Estimates for ideal, clean interfaces

cubic BaF$_{2}$(111) on a cubic GeTe(111) substrate was studied in ML-r2SCAN+rVV10, where its work of separation W$_{sep}$ equals 0.33 J m-2. Cmcm YGe3(010) on P21/c Ca3WO6(001) was studied in ML-r2SCAN+rVV10 (remark: this method failed a lab check: work of separation), where its work of separation W$_{sep}$ equals 2.16 J m-2. Within ML-r2SCAN+rVV10, cubic Ir(100) on a cubic Rh$_{2}$P(111) substrate is found to have a work of separation W$_{sep}$ of 3.88 J m-2. Within ML-r2SCAN+rVV10, tetragonal HfSiS(001) on a monoclinic CuAl(11$\bar{2}$) substrate is found to have a work of separation W$_{sep}$ of 0.78 J m-2. cubic PdCu$_{3}$(110) on a cubic TiRu(110) substrate was studied in ML-r2SCAN+rVV10, where its work of separation W$_{sep}$ equals 3.87 J m-2. Within ML-r2SCAN+rVV10, cubic HfW$_{2}$(111) on a cubic ThN(111) substrate is found to have a work of separation W$_{sep}$ of 3.76 J m-2. Pm-3m PrMg(100) on P63/mmc Re(0001) was studied in ML-r2SCAN+rVV10, where its work of separation W$_{sep}$ equals 3.18 J m-2. Within ML-r2SCAN+rVV10, W(100) (Pm$\bar{3}$n) on a cubic NdHg(110) substrate is found to have a work of separation W$_{sep}$ of 3.09 J m-2. cubic Th$_{3}$Sb$_{4}$(110) on a cubic ScPtSb(110) substrate was studied in ML-r2SCAN+rVV10, where its work of separation W$_{sep}$ equals 1.78 J m-2. Within ML-r2SCAN+rVV10, cubic ZrW$_{2}$(111) on a cubic HfO$_{2}$(111) substrate (remark: this method failed a lab check: work of separation) is found to have a work of separation W$_{sep}$ of 2.03 J m-2. Pnma CoB(210) on I4/mmm ZrAl3(001) was studied in ML-r2SCAN+rVV10, where its work of separation W$_{sep}$ equals 3.91 J m-2. cubic CsPbF$_{3}$(100) on a cubic BAs(100) substrate was studied in ML-r2SCAN+rVV10, where its work of separation W$_{sep}$ equals 0.49 J m-2.